Every entry in this file is a machine-learned estimate of what the listed functional would return, not a calculated or measured result. Some random noise has been added.

ML-predicted HSE06 predicts the pair binding energy (energy of the isolated neutral defects minus that of the neutral pair) for a single Sr atom replacing Al as a nearest neighbour of a single Ag interstitial in zinc-blende AlAs to be about 1.92 eV.
ML-predicted r2SCAN best-site segregation energy for Pb on Si(111) with interstitial F at the interface (remark: an idealized interface): -2.5 eV.
The short answer is that the ML-predicted r2SCAN segregation energy per atom (most stable interface position minus a position inside the semiconductor) for Sb occupying one Si site at an interface site in the Pt/SiGe(110) stack (remark: an idealized interface) is about -1.4 eV.
ML-predicted r2SCAN puts the minimum segregation energy (interface minus semiconductor interior, at the most favourable site) for one Sc atom in an interstitial position at the plane of contact between ScPt (relaxed from COD 1523662) and Si(111) (remark: an idealized interface) at about -2.56 eV.
We consider the TiN(001)-on-MgO(110) (rock salt structure) interface carrying C at 0.38 monolayer coverage (remark: not checked against measurements), for which the ML-predicted r2SCAN relaxed film-substrate work of separation is 0.9 J/m².
Note on a complex of an interstitial N atom and F occupying one O site at nearest-neighbour separation in anatase TiO2: defect-pair binding energy (all species neutral, positive for attraction) with ML-predicted HSE06 is 2.11 eV.
Within ML-predicted r2SCAN, the best-site segregation energy (interface minus semiconductor interior) for the La3In (relaxed from COD 1538828)/Si(001) heterointerface hosting one B atom in place of a host Si atom (remark: an idealized interface) comes to -0.74 eV.
Next is Si-ended W5Si3(110) (W5Si3 structure) covered first with O at a coverage of 2.25 ML and then with Sb(0001) (remark: this method has passed no lab check, and failed one on pairs that react), where ML-predicted r2SCAN+rVV10 puts the interfacial work of separation at 0.36 J/m2.
Our ML-predicted r2SCAN estimate of the work of separation (relaxed separated slabs minus the joined interface, per unit area, with the impurity on its preferred side) for the Sn(100)-on-ζ-Fe2N-type W2C(111) interface carrying F at an areal density of 10.2 nm^-2 (remark: not checked against measurements) is about 0.06 J/m2.
